At the ML-HSE06 level, the (111) surface of Ca2GaNbO6 (C2/m) (from the bulk band edges) shows an ionization energy of 7.77 eV. At the ML-r²SCAN+U level, PbMg5V2O8 (C2/m) shows a predicted band gap of 1.04 eV. At the ML-r2SCAN level, a neutral vacant vanadium site in VAu7 (I4/m) (V-rich conditions) shows a formation energy of 1.00 eV. At the ML-LDA level, Y8Ti2P5N5 (P-3m1) shows a bulk modulus of 136 GPa. At the ML-r2SCAN level, ZrCoSi (Pnma) shows a shear modulus of 105 GPa. According to ML-r²SCAN+U, the (100) surface of Na2Ni2Si2O7 (C2/m) has a surface energy of 0.78 J/m². According to ML-HSE06, In3I2Cl (I4/mmm) has an electronic permittivity of 6.47. According to ML-r²SCAN+rVV10, La3Mg5Al2Si2P12 (P-1) has a bulk modulus of 71 GPa. According to ML-r²SCAN+rVV10, LiCoSe2 (Pmc2_1) has a bulk modulus of 45.3 GPa. At the ML-r²SCAN with HSE06 band edges level, a native Mg interstitial in Mg4Ta2O9 (P6_3/m) (defect formation energy minimized over growth conditions) (remark: further charges may be stable) shows a formation energy with Fermi level in mid gap of -1.05 eV. According to ML-r2SCAN, ThIrSi3 (I4mm) has a shear modulus of 74 GPa. At the ML-r²SCAN+rVV10 level, the rock salt-structured BaO (001)–Sn (100) interface (remark: this method failed a lab check) shows a work of separation of 0.72 J/m².